Properties predicted by machine learning for known or invented materials:

Os(0001) coating on ZnF₂(110) (rutile type) by ML-r2SCAN+rVV10 → vertical distance across the interface 2.10 Å
Pt(111) coating on VB(111) (CrB type) by ML-r2SCAN+rVV10 → vertical distance across the interface 1.72 Å
Ba(110) coating on Li₃PO₄(010) (lithiophosphate type) by ML-r2SCAN+rVV10 → vertical distance across the interface 2.68 Å
Al(001) coating on LiF(001) (rock salt type) by ML-r2SCAN+rVV10 → vertical distance across the interface 2.54 Å